| crystal | theory | remark | hole barrier from the first layer into the second [eV] |
|---|---|---|---|
| InSb0.0625As0.9375/In0.5Al0.5As0.625Sb0.375 heterostructure, pseudomorphic on GaSb(110) | ML-HSE06 + spin-orbit coupling | this method failed a lab check | -0.03 |
| GaP0.1875As0.8125/In0.0625Al0.625Ga0.3125As0.4375Sb0.5625 heterostructure, pseudomorphic on GaAs(001) | ML-HSE06 + spin-orbit coupling | this method failed a lab check | -0.54 |
| Cd0.125Zn0.875Se/Zn0.5625Mg0.4375S0.125Se0.6875Te0.1875 heterostructure, pseudomorphic on GaAs(001) | ML-HSE06 + spin-orbit coupling | this method failed a lab check | -0.07 |
| In0.1875Al0.8125N/In0.1875Al0.625Ga0.1875N on InN(0001) | ML-HSE06 + spin-orbit coupling | this method failed a lab check | -0.07 |
| MgTe/Hg0.125Cd0.875Te on InAs0.25Sb0.75(001) | ML-HSE06 + spin-orbit coupling | this method failed a lab check | -0.81 |
| Hg0.0625Mg0.9375Se0.625Te0.375/In0.25Al0.75As on InP(001) | ML-HSE06 + spin-orbit coupling | this method failed a lab check | -0.59 |
| Ga0.375Al0.625As/In0.375Al0.25Ga0.375As0.125P0.875 heterostructure, pseudomorphic on AlAs0.6875P0.3125(001) | ML-HSE06 + spin-orbit coupling | this method failed a lab check | 0.22 |
| GaSb0.5As0.5/ZnSe heterostructure, pseudomorphic on Ge(001) | ML-HSE06 + spin-orbit coupling | this method failed a lab check | 1.53 |
| In0.3125Al0.3125Ga0.375As0.5Sb0.5/Al0.5625In0.4375As heterostructure, pseudomorphic on GaSb(001) | ML-HSE06 + spin-orbit coupling | this method failed a lab check | 0.36 |
| CdSe0.375S0.625/Ga0.8125In0.1875As heterostructure, pseudomorphic on Al0.125Ga0.875Sb(110) | ML-HSE06 + spin-orbit coupling | this method failed a lab check | -1.24 |
| In0.25Al0.6875Ga0.0625As/Hg0.1875Mg0.8125S on InP(110) | ML-HSE06 + spin-orbit coupling | this method failed a lab check | 1.56 |
| Ga0.8125Al0.1875N/Mg0.25Cd0.125Zn0.625O heterostructure, pseudomorphic on AlN(10−10) | ML-HSE06 + spin-orbit coupling | this method failed a lab check | -0.06 |
| Ga0.6875In0.3125As/Ga0.9375In0.0625As heterostructure, pseudomorphic on InP(110) | ML-HSE06 + spin-orbit coupling | this method failed a lab check | -0.06 |
| In0.6875Ga0.3125P/Hg0.25Zn0.75S0.5Se0.5 on GaAs(001) | ML-HSE06 + spin-orbit coupling | this method failed a lab check | 0.45 |
| GaSb/Ga0.125Al0.875Sb heterostructure, pseudomorphic on InP(001) | ML-HSE06 + spin-orbit coupling | this method failed a lab check | 0.41 |
| Si/Hg0.375Cd0.625S0.0625Se0.9375 heterostructure, pseudomorphic on MgS0.9375Te0.0625(110) | ML-HSE06 + spin-orbit coupling | this method failed a lab check | 0.23 |